All results below come from a machine-learned surrogate that estimates what the named method would give; none is a calculation or measurement. Some random noise has been added.

With exchange and correlation described by ML-predicted HSE06 hybrid DFT, the Eb for neutral pair from neutral constituents (energy released on pairing) for Cr on Ga's site next to interstitial Ta in wurtzite GaN (P63mc) is about 2.7 eV.
Method: ML-predicted r2SCAN+rVV10; property: work of separation (relaxed separated slabs minus the joined interface, per unit area, with the impurity on its preferred side); structure: the AgMg(110)/Mg-terminated MgB2(0001) (aluminium diboride structure) interface after the addition of 6.7e14 atoms/cm² of fluorine (remark: this method has passed no lab check, and failed one on pairs that react); value: 1.0 J/m2.
Within the ML-predicted HSE06 hybrid DFT approximation, the binding energy (positive if they attract) (between neutral defects) for the Mg–W complex (Mg(Si)–W(i)) in zircon-type HfSiO4 takes the value 7.88 eV.
The table lists the ML-predicted HSE06 hybrid DFT binding energy (positive = bound) for neutral pair from neutral constituents for a substitutional Pd atom adjacent to a B interstitial in diamond cubic Si (Fd$\bar{3}$m) as about 3.4 eV.
For reference, the ML-predicted r2SCAN meta-GGA impurity-modified work of separation for the Sn(100)/TiSi(210) (FeB structure) boundary decorated with oxygen at a coverage of 0.94 ML (remark: not checked against measurements) is 0.4 J/m2.
The Eb (energy cost of separating the pair) for neutral pair from neutral constituents obtained with ML-predicted HSE06 hybrid DFT for Nb_Ge-Zr_i in zinc-blende SiGe (F-43m, ordered arrangement of the alloy atoms) is 1.7 eV.
The association energy for neutral pair from neutral constituents (positive means attraction) for C on Ge's site next to Cr on Si's site in zinc-blende SiGe (F-43m, an ordered alloy), according to ML-predicted HSE06 hybrid DFT, is 1.11 eV.
For a Cᵢ-Sb_O pair in alpha-quartz silicon dioxide (P3₂21), ML-predicted HSE06 hybrid DFT gives the association energy (neutral pair from neutral constituents, positive = bound) as 3.1 eV.
Density functional theory with ML-predicted r2SCAN meta-GGA puts the segregation energy (energy change on moving the dopant from inside the semiconductor to its most stable interface site) for the S_i defect at the interface between TiNiGa (relaxed from COD 1522447) and Ge(110) (remark: an idealized interface) at -3.1 eV.
System: the Si–La complex (SiO–LaSn) in rutile tin(IV) oxide; functional: ML-predicted HSE06 hybrid DFT; binding energy (positive if they attract) (between neutral defects): 1.1 eV.
Density functional theory with ML-predicted HSE06 hybrid DFT puts the complex binding energy (isolated defects minus complex) for neutral pair from neutral constituents for the V_Ge–Cd_Si center in zincblende SiGe (F-43m, #216, an ordered alloy) at about 1.74 eV.
Evaluating the binding energy (positive if they attract) (between neutral defects) for the tin-gold pair (Sn_Ge–Au_i) in Ge with ML-predicted HSE06 hybrid DFT gives 0.0 eV.
